| compound | theory | remark | work of separation [J/m2] |
|---|---|---|---|
| F-43m InSb(110) on Im-3m Ta(100) | ML-r²SCAN+rVV10 | this method failed a lab check | 2.59 |
| P6/mmm YSi$_{2}$(11$\bar{2}$0)/P$\bar{3}$m1 Ta$_{2}$C(0001), fit 3 | ML-r²SCAN+rVV10 | this method failed a lab check | 3.65 |
| Fm$\bar{3}$m NbC(100)/P3$_{1}$21 GeO$_{2}$(10$\bar{1}$1) | ML-r²SCAN+rVV10 | this method failed a lab check | 1.75 |
| R3m MoS$_{2}$(0001)/Fm$\bar{3}$m CaO(100) | ML-r²SCAN+rVV10 | this method failed a lab check | 0.41 |
| P4/mbm Mo$_{3}$B$_{2}$(110)/Pnma Ba$_{3}$GeO(010) | ML-r²SCAN+rVV10 | this method failed a lab check | 1.79 |
| P3$_{1}$21 GeO$_{2}$(10$\bar{1}$1)/Im$\bar{3}$m Ir$_{3}$Ge$_{7}$(110) | ML-r²SCAN+rVV10 | this method failed a lab check | 1.71 |
| Pna2$_{1}$ ZnSiN$_{2}$(010)/I$\bar{4}$2d ZnSiAs$_{2}$(110) | ML-r²SCAN+rVV10 | this method failed a lab check | 1.40 |
| P4/nmm SnO(001) on Fd-3m Ge(100) | ML-r²SCAN+rVV10 | this method failed a lab check | 0.74 |
| I4/mmm SrO$_{2}$(001)/I$\bar{4}$2d CuBS$_{2}$(110) | ML-r²SCAN+rVV10 | this method failed a lab check | 0.34 |
| P-4m2 Si3Ge(110) [diamond structure (100)] on P-3m1 HfS2(0001) | ML-r²SCAN+rVV10 | this method failed a lab check | 0.57 |
| P6$_{3}$/mmc TaS$_{2}$(0001)/P$\bar{3}$m1 Ba$_{5}$Nb$_{4}$O$_{15}$(0001) | ML-r²SCAN+rVV10 | this method failed a lab check | 0.42 |
| Pnma TlAgTe(100) on Pm-3m LaPd3(110) | ML-r²SCAN+rVV10 | this method failed a lab check | 1.88 |
| Fd$\bar{3}$m PrPt$_{2}$(110)/R$\bar{3}$m B$_{6}$As(10$\bar{1}$1) | ML-r²SCAN+rVV10 | this method failed a lab check | 3.08 |
| Pm$\bar{3}$m CsAu(110)/Ia$\bar{3}$ Mg$_{3}$P$_{2}$(100) | ML-r²SCAN+rVV10 | this method failed a lab check | 0.82 |
| Pnma Ir3Si4(100) on R-3c InBO3(10-14) | ML-r²SCAN+rVV10 | this method failed a lab check | 1.89 |
| Fm-3m CsF(100) on F-43m GaAs(110) | ML-r²SCAN+rVV10 | this method failed a lab check | 0.18 |